Values estimated by a neural network for materials that may not exist

We ran ML-r²SCAN on Ir5Li2Ti4Y2 (P-6m2, #187) and found that its intrinsic resistivity at 300 K is 76 μΩ-cm.
We ran ML-HSE06 + spin-orbit coupling on Si/Si0.78125Ge0.15625Sn0.0625, strained to Si0.25Ge0.75 (001) (remark: this method failed a lab check) and found that its barrier height for electrons going from Si to Si0.78125Ge0.15625Sn0.0625 is 0.27 eV.
When Pd5Sn9Te8 (R32, #155) is calculated with ML-r²SCAN, the intrinsic resistivity at 300 K is 77 μΩ-cm.
When Al2Ba2N4Sr (Pna21, #33) is calculated with ML-r²SCAN (remark: without LO-TO splitting), the top zone-centre optical mode is 720 cm-1.
When a single indium impurity atom in tin (I41/amd, #141) is calculated with ML-r²SCAN, the solution energy referenced to the solute's elemental chemical potential is 0.16 eV.
When In(101) in contact with Ti-terminated aluminium diboride-structured TiB2(0001) is calculated with ML-r2SCAN+rVV10 (remark: this method failed a lab check), the reversible work per unit area to separate the interface into two free surfaces is 3.25 J/m^2.
When ordered Nb2.5Ta0.5Zn2 (P4/mmm, #123) is calculated with ML-r²SCAN, the ΔHf is -0.07 eV/atom.
We ran ML-r2SCAN+rVV10 with HSE06 band edges on a CaI2(0001)/RbNdS2(10-14) stack (remark: 4f levels left out) and found that its barrier height for holes going from CaI2 to RbNdS2 is -1.69 eV.
We ran ML-r²SCAN on B4CP4Si (R3m, #160) and found that its G-modulus is 176 GPa.
We ran ML-r2SCAN with hybrid band edges on a film of Al0.8Ba0.2O1.4 on 1L WS2 (remark: a learned potential made the glass; this method failed a lab check) and found that its conduction band offset (Al0.8Ba0.2O1.4 relative to WS2) is 2.67 eV.
When the (011) facet of aluminum titanate (Cmcm, #63) is calculated with ML-r²SCAN, the surface formation energy is 1.03 J/m^2.
We ran ML-r²SCAN on non-crystalline germanium gallium tin oxide (Ge0.41Ga0.32Sn0.27O1.84) (remark: a learned potential made the glass) and found that its static dielectric constant is 10.6.
When yttrium chloride (P-4c2, #116) (at 300 K) is calculated with ML-r2SCAN+rVV10, the lattice contribution to thermal conductivity in the isotopically pure limit is 1.67 W m-1 K-1.
We ran an ML model of a dielectric-dependent hybrid + spin-orbit coupling on β-Al1.25In0.5Ga0.25O3/β-Al1.5Ga0.5O3 on β-Al1.25In0.5Ga0.25O3(010) (remark: this method failed a lab check) and found that its barrier height for electrons going from β-Al1.25In0.5Ga0.25O3 to β-Al1.5Ga0.5O3 is 1.04 eV.
When As7B12NiP9 (Pmm2, #25) is calculated with ML-r²SCAN, the predicted bandgap energy is 0.30 eV.
When N on O's site in InSc3O6 (P-1) is calculated with ML-r2SCAN with HSE06 band edges (remark: further charges may be stable), the ε(0/-) − Ev is 2.03 eV.
We ran ML-r2SCAN+rVV10 with HSE06 band edges on Cu(001) in contact with orthorhombic perovskite-structured SrHfO3(001) and found that its Schottky barrier Φn is 2.01 eV.
We ran ML-r²SCAN on the (0001) facet of Ag2GeSe5SnSr (P3121, #152) and found that its ionization potential (IP) is 4.88 eV.
When the 1L Bi2Se3/AuIn2(111) interface is calculated with ML-r2SCAN+rVV10 with HSE06 band edges (remark: this method failed a lab check), the Schottky barrier Φn is -0.85 eV.
We ran ML-r2SCAN+rVV10 with HSE06 band edges on Ca4Bi2O(001) covered by Ta5Si3(211) (remark: this method failed a lab check) and found that its Schottky barrier Φn is 0.56 eV.
We ran ML-r2SCAN with HSE06 band edges on antisite Gd on the Sn sublattice (Gd(Sn)) in GdNbO28Sn2V8 (P-1, #2) (remark: further charges may be stable) and found that its ε(+/0) − Ev is 0.90 eV.
When AlLiO8W2 (P-3m1, #164) is calculated with ML-r²SCAN, the ε(0) is 7.2.
When Sr2La2NiS2O12 (P2/c) (at 300 K) is calculated with ML-r2SCAN+U, the lattice contribution to thermal conductivity in the isotopically pure limit is 1.73 W m-1 K-1.
When amorphous Mg79B21 oxynitride with 44% N is calculated with ML-r2SCAN+rVV10 (remark: a learned potential made the glass), the mass density is 2.68 g cm⁻³.
We ran ML-r2SCAN+rVV10 with HSE06 band edges on antisite Cu on the Ti sublattice (Cu(Ti)) in Cu2S4SrTi (Fmm2, #42) (in the growth that favours it most) (remark: further charges may be stable) and found that its ΔHf (EF = E_VBM + Eg/2) is 0.92 eV.
We ran ML-r²SCAN on rubidium dititanate (P4/nmm, #129) and found that its hole effective mass is 3.6 mₑ.
When ZnTe(001) contacted by VPd2 is calculated with ML-r2SCAN with HSE06 band edges (remark: this method failed a lab check), the Schottky barrier Φn is 1.35 eV.
We ran ML-r²SCAN on non-crystalline zirconium hafnium aluminum oxide (Zr0.52Hf0.25Al0.23O1.885) (remark: a learned potential made the glass) and found that its static dielectric constant is 19.4.
We ran ML-r2SCAN+rVV10 on non-crystalline silicon zinc sodium oxide (Si0.4Zn0.37Na0.23O1.285) (remark: a learned potential made the glass) and found that its mass density is 3.32 g cm⁻³.
We ran ML-r2SCAN+rVV10 with HSE06 band edges on the 1L MoS2/HfN(100) interface (remark: this method failed a lab check) and found that its Schottky barrier Φn is 0.32 eV.
When In3KSe5SiTe4 (I41/amd, #141) is calculated with ML-HSE06, the predicted bandgap energy is 1.65 eV.
When amorphous Ga81Ni12Zr7 oxide is calculated with ML-r2SCAN with HSE06's shift (remark: a learned potential made the glass; this method failed a lab check), the predicted optical band gap Eg from the Tauc plot is 3.66 eV.